ML-r²SCAN gives BaIrCu (Pnma) a cohesive energy of the solid of 4.45 eV/atom. ML-r²SCAN+rVV10 gives CsBaPtTe2 (Imm2) a cohesive energy of the solid of 4.01 eV/atom. ML-r²SCAN predicts that Sr3ScAl (Cmcm) has a cohesive energy of the solid of 2.60 eV/atom. ML-r²SCAN gives Ca3Ga2As4 (C2/c) a cohesive energy of the solid of 3.63 eV/atom. ML-r²SCAN predicts that Mg10Nb3Pt20W2 (Cm) has a cohesive energy of the solid of 5.50 eV/atom. ML-r²SCAN predicts that Zn5O4 (C2/m) has a cohesive energy of the solid of 3.43 eV/atom. ML-r²SCAN gives MnPt8Ir2 (C2/m) a cohesive energy of the solid of 5.86 eV/atom. ML-r²SCAN+rVV10 gives Rb6SrHgAuICl8 (P-1) a cohesive energy of the solid of 3.24 eV/atom. ML-r²SCAN predicts that TaCo4Al5 (P4/mmm) has a cohesive energy of the solid of 4.97 eV/atom. ML-r²SCAN gives W3PtGa2C (Fd-3m) a cohesive energy of the solid of 6.27 eV/atom. ML-r²SCAN gives Sc6HfIn (P4/mmm) a cohesive energy of the solid of 4.22 eV/atom. ML-r²SCAN gives LaLiMg (C2/m) a cohesive energy of the solid of 2.49 eV/atom. ML-r²SCAN gives NbPt5Sb2 (I4/mmm) a cohesive energy of the solid of 5.49 eV/atom. ML-r²SCAN predicts that Tl3Sb3O10 (I4_1/amd) has a cohesive energy of the solid of 3.93 eV/atom. ML-r²SCAN predicts that MAX-phase Hf2GeC has a cohesive energy of the solid of 6.97 eV/atom. ML-r²SCAN predicts that Ca2RhAl7 (P-4m2) has a cohesive energy of the solid of 3.83 eV/atom. ML-r²SCAN predicts that Zr5Fe10Pt2Rh (I4/mcm) has a cohesive energy of the solid of 5.46 eV/atom. ML-r²SCAN gives Zr2Rh2Zn (P4/mbm) a cohesive energy of the solid of 5.46 eV/atom. ML-r²SCAN+rVV10 predicts that NbTa4 (C2/m) has a cohesive energy of the solid of 7.88 eV/atom. ML-r²SCAN gives Y4ZrZn5 (P4/mmm) a cohesive energy of the solid of 3.30 eV/atom. ML-r²SCAN predicts that La3ZnO5 (P-6m2) has a cohesive energy of the solid of 6.19 eV/atom. ML-r²SCAN predicts that Sr2Sc3Sn4 (P2_1/c) has a cohesive energy of the solid of 3.94 eV/atom. ML-r²SCAN+rVV10 gives ZrMoS4 (Cm) a cohesive energy of the solid of 5.36 eV/atom. ML-r²SCAN predicts that MnCu6Mg (P-6m2) has a cohesive energy of the solid of 3.56 eV/atom.